Approximate values: calculated results with some random noise added.

The transition level below conduction band (+1/0) that approximate HSE06 hybrid DFT assigns to a Ti–O defect pair (Ti_Si–O_C) in 4H-SiC is about 0.9 eV.
Result for In on Hf's site next to In on Hf's site in monoclinic HfO2 (P21/c), approximate r2SCAN meta-GGA level, lowest energy found relative to the nearest pair (charge -2, 4.54 Å apart): about -0.3 eV.
The approximate HSE06 + spin-orbit coupling functional places the electron barrier from the first layer into the second for the InAs₀.₇₅P₀.₁₂₅Sb₀.₁₂₅/Al₀.₂₅Ga₀.₇₅As₀.₂₅Sb₀.₇₅ heterojunction, strained to GaAs₀.₂₅Sb₀.₇₅ (110) at about 0.76 eV.
Going by approximate HSE06 hybrid DFT, the binding energy (positive if they attract) (between neutral defects) for a F–Ge defect pair (Fᵢ–Ge_Si) in α-quartz SiO₂ (remark: Ge_Si–F_i can rearrange into a lower defect; F_i can rearrange into a lower defect) should be -0.40 eV.
The short answer is that the approximate r²SCAN with HSE06 band edges electron barrier for Os on an InGaAs₂(001) substrate (remark: this method failed a lab check: a barrier's change between two contacts on one III–V crystal; this method failed a lab check: a barrier's change between two nitrides or other such compounds on Si or Ge) is 0.6 eV.
Turning to the LaYO₃/LaLuO₃ heterojunction, strained to LaLuO₃ (001) (remark: this method failed a lab check: barrier for electrons), the approximate dielectric-dependent hybrid + spin-orbit coupling electron barrier from the first layer into the second amounts to 0.16 eV.
